Estimated by a model fitted to DFT

estimated r²SCAN+rVV10 predicts that CoSi(100) on top of In4Te3(010) (remark: this method failed a lab check: work of separation) has a work of separation of 0.86 J/m2. estimated r²SCAN+rVV10 predicts that MnPt(110) on top of Ir3Ge7(110) has a work of separation of 2.84 J/m2. estimated r²SCAN+rVV10 gives P-62m TaN(10-11) on I4/mmm Mn2Au(110) a work of separation of 2.59 J/m2. estimated r²SCAN+rVV10 gives ZrTe(11-20) on top of NiGe(101) a work of separation of 2.24 J/m2.